# Output of a DFT surrogate for real and hypothetical materials (not simulated directly)

- strontium magnesium oxide SrMgO2 (No. 63), (110) surface: ML-RPBE DFT-RPBE adsorption energy E_ads of N 2.04 eV
- (01-12)-oriented Sc12SiSb2S9 surface (No. 166): ML-RPBE DFT-RPBE adsorption energy E_ads of N -0.58 eV
- CoRhGe2 (P21/c), (110) surface: an ML model of the study of adsorption in HSE06+D4 (starting from r2SCAN's structures) S* adsorption energy ΔE_ads (hybrid DFT, HSE06+D4) -1.21 eV
- zirconium iron arsenide ZrFe3As2 (No. 107), (001) surface: an ML model of the study of adsorption in HSE06+D4 (starting from r2SCAN+rVV10's structures) H* adsorption energy ΔE_ads (hybrid DFT, HSE06+D4) -0.24 eV
- GdFe2C6 (Immm), (121) surface: an ML model of the study of adsorption in HSE06+D4 (starting from r2SCAN+rVV10's structures) O* adsorption energy ΔE_ads (hybrid DFT, HSE06+D4) -0.29 eV
- Co2Rh2Ga (R-3m), (01-15) surface: ML-RPBE DFT-RPBE adsorption energy E_ads of O 0.21 eV
- RhIr (Pmmn), (102) surface: ML-DFT-r2SCAN adsorption energy E_ads of H at the r2SCAN level -0.65 eV
- Li-Th-Pt compound Li4ThPt2 (No. 136), (112) surface: an ML model of the study of adsorption in HSE06+D4 (starting from r2SCAN's structures) N* adsorption energy ΔE_ads (hybrid DFT, HSE06+D4) -1.46 eV
- (100)-oriented Ca9Zr2Ga6Ag9Ru surface (No. 64): ML-RPBE adsorption energy of CO calculated with the RPBE functional -1.13 eV
- Hf-Al-Sr compound HfAlSr (No. 139), (001) surface: an ML model of the study of adsorption in HSE06 (starting from r2SCAN's structures) DFT-HSE06 adsorption energy of atomic oxygen -1.69 eV
- Nb-Sc compound NbSc (No. 65), (100) surface: ML-RPBE adsorption energy of CO calculated with the RPBE functional -3.18 eV
- holmium sulfide HoS2 (No. 129), (001) surface: ML-DFT-r2SCAN adsorption energy E_ads of F at the r2SCAN level -0.17 eV
- NiPd (Pm-3m), (211) surface: ML-BEEF-vdW, on RPBE's structures E_ads of HCOO (BEEF-vdW) -1.20 eV
- Pd11Sb2Ge2 (Fd-3m), (111) surface: ML-RPBE DFT-RPBE adsorption energy E_ads of O 1.39 eV
- (0001)-oriented P2Te2S surface (No. 166): ML-RPBE DFT-RPBE adsorption energy E_ads of H 0.97 eV
- Sc-Hf compound Sc3Hf5 (No. 65), (221) surface: an ML model of the study of adsorption in HSE06 (starting from r2SCAN's structures) ΔE_ads(CO) at the HSE06 level -3.69 eV
- Sm-Pd-Ga compound SmPd2Ga2 (No. 139), (103) surface: an ML model of the study of adsorption in HSE06+D4 (starting from r2SCAN+rVV10's structures) E_ads of CO (HSE06+D4) -1.05 eV
- Re4AlGe3 (Pmmm), (100) surface: an ML model of the study of adsorption in HSE06 (starting from r2SCAN's structures) ΔE_ads(OH) at the HSE06 level -0.57 eV
- Ru-Rh compound Ru5Rh7 (No. 190), (11-21) surface: ML-RPBE DFT-RPBE adsorption energy E_ads of H -0.52 eV
- Hf-Nb-In-Pd compound HfNb13In3Pd2 (No. 62), (013) surface: ML-RPBE DFT-RPBE adsorption energy E_ads of Cl -2.33 eV
- Mn-Nb-Ag-Ru compound Mn2Nb2AgRu (No. 189), (11-20) surface: ML-DFT-r2SCAN adsorption energy E_ads of O at the r2SCAN level -2.33 eV
- Zn-Cu-Ir compound ZnCu12Ir (No. 166), (10-17) surface: an ML model of the study of adsorption in HSE06+D4 (starting from r2SCAN's structures) H* adsorption energy ΔE_ads (hybrid DFT, HSE06+D4) -0.72 eV
- DyCuPo (C2/m), (100) surface: ML-RPBE DFT-RPBE adsorption energy E_ads of H -0.04 eV
- Sc-Au-In compound Sc6AuIn5 (No. 65), (130) surface: ML-RPBE adsorption energy of OH calculated with the RPBE functional -2.07 eV
- GdZr2As3 (P-3m1), (01-12) surface: an ML model of the study of adsorption in HSE06+D4 (starting from r2SCAN's structures) O* adsorption energy ΔE_ads (hybrid DFT, HSE06+D4) -0.74 eV
- lanthanum copper zirconium nitride LaCuZrN2 (No. 156), (10-11) surface: ML-RPBE DFT-RPBE adsorption energy E_ads of H -0.59 eV
- (10-14)-oriented KY2Hf6Al14Se2 surface (No. 166): ML-RPBE DFT-RPBE adsorption energy E_ads of O -2.16 eV
- cobalt oxide Co6O7 (No. 2), (22-1) surface: ML-DFT-r2SCAN adsorption energy E_ads of H at the r2SCAN level -0.77 eV
- titanium cobalt boride Ti3CoB (No. 221), (110) surface: an ML model of the study of adsorption in HSE06 (starting from r2SCAN's structures) DFT-HSE06 adsorption energy of atomic hydrogen -1.19 eV
- Ti-In-Pb compound TiInPb (No. 216), (110) surface: ML-RPBE adsorption energy of CH3 calculated with the RPBE functional 0.48 eV
- (11-21)-oriented La6Al2SiSe14 surface (No. 143): an ML model of the study of adsorption in HSE06+D4 (starting from r2SCAN+rVV10's structures) H* adsorption energy ΔE_ads (hybrid DFT, HSE06+D4) 0.31 eV
- Ba-Pt-Ag compound BaPt3Ag2 (No. 191), (11-21) surface: ML-DFT-r2SCAN adsorption energy E_ads of H at the r2SCAN level -0.88 eV